calcium lanthanum niobium oxide (Ca2LaNbO6) (R3), W_Nb center by ML-HSE (remark: further charges may be stable) → ε(0/-) − E_v 4.52 eV